At the ML-DFT (r2SCAN) level, orthorhombic La₆Ag₅Al (Immm) shows an E_coh of 3.75 eV atom⁻¹. According to ML-DFT (r2SCAN), monoclinic Mg₄CPS₂ (P2/m) has an E_coh of 3.82 eV atom⁻¹. According to ML-DFT (r2SCAN), orthorhombic CaPd₃O₆ (Cmmm) has an E_coh of 4.33 eV atom⁻¹. At the ML-DFT (r2SCAN) level, monoclinic Ba₉CaAg₁₂Pt₂ (Pm) shows an E_coh of 3.10 eV atom⁻¹. According to ML-DFT (r2SCAN), trigonal Rb₃SrHg₂F₉ (P3̄m1) has an E_coh of 3.50 eV atom⁻¹. At the ML-r2SCAN+rVV10 level, Na2OsCl6 (Immm) shows an E_coh of 3.36 eV atom⁻¹. According to ML-DFT (r2SCAN), orthorhombic SrBeO₂ (Pnma) has an E_coh of 5.83 eV atom⁻¹. At the ML-DFT (r2SCAN) level, tetragonal LuAgSSe (P4/nmm) shows an E_coh of 4.59 eV atom⁻¹. According to ML-DFT (r2SCAN), tetragonal Ti₂Mn₂Rh₁₀S₃ (P4mm) has an E_coh of 5.30 eV atom⁻¹. At the ML-r2SCAN+rVV10 level, rhombohedral RbK₂Ag₃Sb₂ (R3̄m) shows an E_coh of 2.64 eV atom⁻¹. At the ML-DFT (r2SCAN) level, monoclinic NaBaAsMoO₆ (P2₁/m) shows an E_coh of 5.07 eV atom⁻¹. At the ML-DFT (r2SCAN) level, trigonal NbNi₂ (P3̄m1) shows an E_coh of 5.42 eV atom⁻¹. According to ML-DFT (r2SCAN), monoclinic Ca₃YGaSb₄ (Cm) has an E_coh of 3.60 eV atom⁻¹. According to ML-DFT (r2SCAN), V5MnGe2 (P-4m2) has an E_coh of 4.64 eV atom⁻¹. According to ML-DFT (r2SCAN), orthorhombic SrUSi₂O₈ (Cmcm) has an E_coh of 6.50 eV atom⁻¹. According to ML-r2SCAN+rVV10, monoclinic C₄H₁₀Cu₂I₂N₂ (C2/c) has an E_coh of 3.89 eV atom⁻¹.